ML estimates for materials that may not exist (not first-principles results)

Calculations on Rb5AgP2 (Immm) with ML-DFT-r2SCAN yield a conduction-band effective mass of 0.29 m₀.
With ML-DFT-r2SCAN, we obtain for a neutral Fe vacancy in MnFe3VAl3 (#166) (Fe-rich) a formation energy of 0.87 eV.
Calculations on the (010) surface of Ru3CrC3 (Cmcm) with ML-DFT-r2SCAN yield a surface energy of 1.82 J m-2.
With ML-DFT-r2SCAN, we obtain for amorphous Si0.87Ta0.07Sr0.06O1.34N0.42 (remark: a learned potential made the glass) a ΔE_form of -2.40 eV per atom.